Surrogate-model predictions

According to surrogate HSE06, a single In vacancy as a nearest neighbour of Ge on the In sublattice in zinc-blende InP has a binding energy of the +1 complex of 0.08 eV.